formula; space group; functional; remark; result
monoclinic RuB26N27; Cm, monoclinic; ML-r2SCAN+rVV10; -; ΔHf -1.3 eV/atom
amorphous Si68Y21Al8Sc3 oxynitride with 17% N; -; ML-r2SCAN; a learned potential made the glass; formation energy per atom (ΔEf) -2.8 eV/atom
V3Pd on AlSb(110); -; ML-r2SCAN with HSE06 band edges; this method failed a lab check; n-type SBH 0.9 eV
Te(10-10) on a Sc2S3(001) substrate; -; ML-r2SCAN+rVV10; this method failed a lab check; W_sep 0.3 J/m^2